These calculated values have been blurred a little, so none is exact

monoclinic ZrHfO4 (Pc, monoclinic), La_Zr-Y_Zr complex, modeled as an ordered alloy; approximate DFT-HSE06; Eb (La_Zr^{-1} + Y_Zr^{-1} → (La_Zr-Y_Zr)^{-2}, isolated defects minus complex): -0.31 eV
Si, Ga_Si-C_i complex; approximate DFT-HSE06 (remark: the host may rearrange around Ga_Si–C_i(+1)); Eb (Fermi level at the valence band maximum, isolated defects minus complex): 1.16 eV